We used a machine-learned model to estimate what the named method would give for every value below; these are not calculations or measurements. Some random noise has been added.

Turning to Co on Si's site next to interstitial F in zinc-blende SiGe (F-43m, an ordered alloy), the ML-HSE06 association energy (positive = bound) for neutral defects amounts to 1.1 eV.
System: a single BeV defect in diamond cubic Si after capturing an interstitial Zr atom; functional: ML-HSE06; capture energy (drop in energy on adding one neutral interstitial to the neutral cluster): about 4.1 eV.
In this work, the binding energy of the added interstitial for an extra Fe atom between lattice sites trapped by a single Sb4V defect in diamond-cubic germanium (remark: all defects neutral) at the ML-HSE06 level is about 2.21 eV.
For the vacancy-dopant cluster binding energy (amount by which the neutral cluster lies below all its isolated neutral parts) of a single SnZnV defect in Ge, ML-HSE06 yields 2.0 eV.
For Nb on Si's site next to interstitial Fe in diamond cubic Si (Fd-3m), we find the ML-HSE06 Eb for neutral pair from neutral constituents (positive if bound) to be 1.8 eV.
Question: For an extra Mo atom between lattice sites attached to the vacancy-centred S3V cluster in elemental silicon-I (remark: all defects neutral), what is the interstitial trapping energy in ML-HSE06? Answer: 1.3 eV.
According to ML-HSE06, the binding energy (positive if they attract) (between neutral defects) for a Zn–S defect pair (Zn_Si–S_Si) in silicon-I equals about 2.76 eV.
The ML-HSE06 number for the binding energy of the complex for neutral pair from neutral constituents (energy released on pairing) of the magnesium-tin pair (Mg_Si–Sn_Ge) in zinc blende Si0.5Ge0.5 (chemically ordered alloy) is 0.3 eV.
In the case of a cluster of three In and one S substituted next to a vacancy in diamond-cubic Ge (Fd-3m, no. 227) (remark: all defects neutral), the total cluster binding energy from ML-HSE06 is 5.1 eV.
For the pair binding energy (energy cost of separating the pair) for neutral defects of interstitial Co next to interstitial Zn in diamond-cubic Ge (Fd-3m), ML-HSE06 yields about 1.2 eV.
Modelling the complex formed when an interstitial Hf atom joins the C4V complex in Ge (remark: all defects neutral) with ML-HSE06, one finds that the interstitial-to-cluster binding energy is 6.43 eV.
The pair binding energy for neutral pair from neutral constituents (energy cost of separating the pair) obtained with ML-HSE06 for Ba on Si's site next to interstitial H in diamond cubic Si (Fd-3m) is 2.2 eV.
For a system consisting of a cluster of four Te substituted next to a vacancy in diamond cubic Si with the Al interstitial attached, the ML-HSE06 incremental binding energy (separate cluster and interstitial minus the combined complex, all neutral) is -0.11 eV.
Applied to diamond-cubic Ge (Fd-3m) containing a single Ru interstitial attached to a vacancy whose nearest neighbours include four In, ML-HSE06 gives the attachment energy (one extra neutral interstitial joining a neutral cluster, positive if bound) as 1.86 eV.
Within ML-HSE06, the association energy (positive if bound) for neutral defects for interstitial Sc next to interstitial Ti in diamond cubic Si (Fd-3m) comes to 1.3 eV.
Our ML-HSE06 estimate of the E_bind (neutral defects, positive means attraction) for the Niᵢ–In_Ge complex in diamond-cubic Ge is 1.2 eV.
System: the bismuth-zinc pair (Bi_Si–Zn_Si) in diamond cubic Si (Fd-3m); functional: ML-HSE06; pair binding energy (neutral pair from neutral constituents, isolated defects minus complex): 1.8 eV.
ML-HSE06 pairing energy (positive means attraction) for neutral defects for a pair made of interstitial Pd and interstitial Na in zinc blende Si0.5Ge0.5 (an ordered alloy): about 1.1 eV.
